However they are worded, all statements below give machine-learned estimates of the named method's results, not calculations or measurements. Some random noise has been added.

Evaluating the separation energy per unit area (after relaxation, impurity kept on the side that minimizes the energy) for the W(110)-on-MoN(101̄1) (δ-MoN structure) interface carrying C at a coverage of 0.17 ML (remark: this method has passed no lab check, and failed one on pairs that react) with ML-r2SCAN+rVV10 gives about 4.6 J m⁻².
[ML-DFT-r2SCAN] The interfacial work of separation (both surfaces relaxed, impurity retained by the one that binds it more strongly) for the Ag(111)/Si₂N₂O(010) (sinoite structure) stack with 8.1 atoms of Zr per square nanometre between the layers (remark: not checked against measurements) is 2.03 J m⁻².
Method: ML-DFT-r2SCAN; property: film-substrate work of separation (including relaxation, with the impurity remaining on the surface where it is more stable); structure: Sb(0001)/La₂SiO₅(100) (X1 oxyorthosilicate structure) with 4.8 atoms of Si per square nanometre between film and substrate (remark: not checked against measurements); value: about 0.5 J m⁻².
We report the ML-r2SCAN+rVV10 interfacial work of separation for Ir(111) deposited over 2.9 atoms of B per square nanometre on MoB₂(101̄4) (rhombohedral MoB₂ structure) (remark: this method has passed no lab check, and failed one on pairs that react) as 4.34 J m⁻².
For Cu(111) on MoO₃(100) (molybdite structure) with B at 1/4 monolayer coverage where the two meet (remark: not checked against measurements), we find the ML-DFT-r2SCAN work of adhesion (energy per area to part the interface into relaxed surfaces, leaving the impurity where the energy is lower) to be 1.4 J m⁻².
Property: separation energy per unit area (after relaxation, impurity kept on the side that minimizes the energy); system: an overlayer of Rh(001) on HfO₂(100) (polar orthorhombic hafnia structure) with P at a dose of 4.0e14 cm^-2 at the buried interface (remark: not checked against measurements); ML-DFT-r2SCAN value: 0.39 J m⁻².
Q: What is the ML-r2SCAN+rVV10 work of separation (relaxed, with the impurity staying on whichever surface gives the lower energy) for the Sb(0001)/CoSi₂(110) (fluorite structure) stack with a sheet density of 6.7e14 H atoms per cm² between the layers (remark: this method has passed no lab check, and failed one on pairs that react)? A: about 0.8 J m⁻².
The ML-r2SCAN+rVV10 result for the relaxed interfacial work of separation of the Ru(0001)/B-terminated HfB₂(0001) (aluminium diboride structure) boundary decorated with 1.7 N atoms per square nanometre (remark: this method has passed no lab check, and failed one on pairs that react) is 4.5 J m⁻².
